amorphous Zr71Al16Sr8Co5 oxynitride with 38% N / ML-r²SCAN+rVV10 (remark: a learned potential made the glass) / Young's modulus 134 GPa
a-Al0.51Hf0.49O1.75 / ML-r²SCAN (remark: a learned potential made the glass) / static relative permittivity ε_r 14
CrInSe3 (C2/c, no. 15) / ML-r²SCAN / bulk modulus K 52 GPa
crystalline SnN on amorphous ZrO2 with 2 O/nm² between them / ML-r²SCAN (remark: a learned potential made the glass; this method failed a lab check) / effective work function 4.3 eV
SSeSi (Cmmm, no. 65), selenium-site nitrogen / ML-r²SCAN+rVV10 with HSE06 band edges (remark: further charges may be stable) / trap level E_t − E_v (0/1−) 1.0 eV
Mg2N2Sr (P-3m1, no. 164), strontium-site nickel, in the growth limit that most favours this defect / ML-r²SCAN with HSE06 band edges (remark: further charges may be stable) / energy of defect formation with the Fermi level at the gap centre 2.7 eV
Mg2SnSiP4 (Pc), (112) surface / ML-r²SCAN+rVV10 / surface energy γ 0.9 J/m²
Fm-3m TiC (100)/F-43m BeS (110) contact / ML-r²SCAN+rVV10 with HSE06 band edges (remark: this method failed a lab check) / n-type SBH 2.0 eV
Zr4CuSi (P4/mcc), (210) surface / ML-r²SCAN / work function Φ 3.8 eV
SbTi5 (C2/m, no. 12), (131) face / ML-r²SCAN / surface energy γ 1.6 J/m²
orthorhombic antiperovskite Ca3GeO (Pnma, no. 62), oxygen-site chlorine, in the growth limit that most favours this defect / ML-r²SCAN with HSE06 band edges (remark: further charges may be stable) / energy of defect formation with the Fermi level at the gap centre 2.0 eV
La4O3Si (Cmmm, no. 65) / ML-r²SCAN / Drude plasma energy ħΩ_p 3.4 eV
LaScO3/Ba0.5Ca0.5HfO3 on CaZrO3(001) / an ML model of a dielectric-dependent hybrid+SOC (remark: this method failed a lab check) / valence band offset E_v(first layer) − E_v(second layer) 0.6 eV
CdGa4P4S (Cm, no. 8) / ML-HSE / estimated band gap 2.4 eV
Ba2CS6Zr (P21, no. 4) / ML-r²SCAN / estimated band gap 1.5 eV
a-InGaSnOx (In:Ga:Sn = 60:32:8) / ML-r²SCAN+rVV10 (remark: a learned potential made the glass) / energy of formation -1.8 eV/atom
amorphous Al63Mo37 oxide / ML-r²SCAN (remark: a learned potential made the glass) / static relative permittivity ε_r 10
largely disordered BaMo in contact with ZrO2 / ML-r²SCAN (remark: a learned potential made the glass) / unrelaxed work of adhesion 3.1 J/m²
Pt2Sn2Y (I4/mmm, no. 139), (Sn_Pt + Pt_Sn) defect complex, charge: 0 / ML-r²SCAN / site-exchange energy for two neighboring atoms 1.5 eV
amorphous SiO2/HfO2 with an oxide layer of 75% Th and 25% Ta / ML-r²SCAN (remark: a learned potential made the glass; this method failed a lab check; the HfO2 is largely crystalline) / threshold voltage shift ΔV_th -0.33 V
LaB2 (P6/mmm), (21-31) surface / ML-r²SCAN / work function Φ 2.3 eV
Al3TaW3N8 (P63/mmc), (10-13) surface / ML-r²SCAN+rVV10 / surface energy γ 3.1 J/m²
Cd (0001)/Mo-terminated rhombohedral MoB2-structured MoB2 (0001) stack / ML-r²SCAN+rVV10 (remark: this method failed a lab check) / reversible work per unit area to separate the interface into two free surfaces 2.8 J/m²
Y9Sc3Zn2Pb4S28 (P3) / ML-r²SCAN / heat of formation -1.7 eV/atom
AlBaBiMn3O7 (P31c, no. 159) / ML-r²SCAN+U / bulk modulus K 82 GPa
La2PI2 bilayer / ML-r²SCAN+rVV10 (remark: this method failed a lab check) / energy per unit area required to separate the layers 0.21 J/m²
amorphous Zn58Ti19Si16Ba7 oxide / ML-r²SCAN (remark: a learned potential made the glass) / static relative permittivity ε_r 13
AgRhP2O6 (C2) / ML-r²SCAN and r²SCAN+rVV10 / static k value 8
Bi3GaSi6O18 (P3), Li on Bi's site / ML-DD-RSH-CAM (remark: further charges may be stable) / trap level E_t − E_v (0/1−) 1.9 eV
GePu5S5 (C2/m, no. 12), neutral vacancy on the sulfur sublattice, μ_S at the S-rich limit / ML-r²SCAN / E_form 4.3 eV
CdSbAs (Pna21), neutral Sb vacancy, Sb-rich / ML-r²SCAN / E_form 1.8 eV
spodumene (AlLiO6Si2), aluminum-site magnesium / ML-DD-RSH-CAM (remark: further charges may be stable) / trap level E_t − E_v (0/1−) 2.7 eV